Crystal, Space group, Case, Method, Remark, Result
LiBaLaIrO6, F-43m, (110) surface, ML-r2SCAN, -, valence band maximum below the vacuum level 5.32 eV
P4/nmm LaSF (101)/R-3m LaSb5O12 (10-14) heterojunction, -, -, ML-r²SCAN+rVV10 with HSE06 band edges, -, valence band offset of LaSF with respect to LaSb5O12 1.44 eV
Mg5P8, No. 12, phosphorus-site silicon, ML-HSE06, further charges may be stable, transition level ε(0/-) measured from the VBM 0.12 eV
K3V2AsO8, P1, "neutral V vacancy, V-rich", ML-r2SCAN, -, formation enthalpy 10.17 eV
NiIrBe2 (100), No. 225, -, an ML model of the study of adsorption in HSE06 (starting from r²SCAN's structures), -, fluorine adsorption energy calculated with the HSE06 hybrid functional -1.31 eV
a-Be0.8Y0.2O1.1/monolayer WSe2 heterojunction, -, -, ML-r²SCAN with hybrid band edges, a learned potential made the glass; this method failed a lab check, conduction band offset (Be0.8Y0.2O1.1 minus WSe2) 2.91 eV
Rb3KNa2Fe2F12, No. 224, -, "ML-r²SCAN, quasi-harmonic to first order", -, mean linear thermal expansion coefficient at 300 K from r2SCAN 32.3 ppm/K
Cs2Mo2AsIO12, No. 25, -, ML-r2SCAN, -, B0 44.5 GPa
diamond (100)–MoAl5 interface, -, -, ML-r²SCAN with HSE06 band edges, this method failed a lab check, n-type Schottky barrier height 4.46 eV
P6_3/mmc LiO (10-12)/Pnma LaBO3 (011) heterojunction, -, -, ML-r²SCAN+rVV10 with HSE06 band edges, -, valence band offset of LiO with respect to LaBO3 0.87 eV
MnPd6Si4, No. 187, -, ML-LDA, -, modulus of rigidity 57 GPa
monolayer PtS2 on Ru(10-10), -, -, ML-r²SCAN+rVV10, -, unrelaxed work of separation W_sep 3.37 J/m²